# Properties predicted by machine learning for materials that may not exist (not simulated directly)

compound	symmetry	theory	remark	result
monoclinic ordered Ba₀.₅Sr₀.₅La₂O₄	C2/c	ML-DFT-r2SCAN	without LO-TO splitting	highest zone-center phonon frequency 519 cm⁻¹
triclinic Na₃Si₄Ta₃Te₁₂	P-1	ML-r2SCANh	-	estimated band gap 1.30 eV
tetragonal platinum monosulfide	P4₂/m	ML-DFT-r2SCAN	-	mean electron effective mass 0.57 electron masses
crystalline YIrN₂ on an a-HfSiO₄ substrate	-	ML-DFT-r2SCAN	a learned potential made the glass; this method failed a lab check	effective work function 4.16 eV